# Values estimated by a neural network

BiHf$_{4}$S$_{8}$ (space group C2/m) | ML-r2SCAN | mean acoustic wave velocity: 2.32 km s⁻¹
VAlPt (space group P4/nmm) | ML-r2SCAN | minimum Drude plasma frequency over polarization directions: 2.61 eV
Sr2Ag3Ga (space group Fmmm) | ML-r2SCAN | daylight transmittance of a 10 nm film: 40.8 %
NaLi$_{2}$AsS$_{4}$ (space group I222) | ML-r2SCAN + SOC | conduction-band spin splitting Δ$_{c}$: 0.0 meV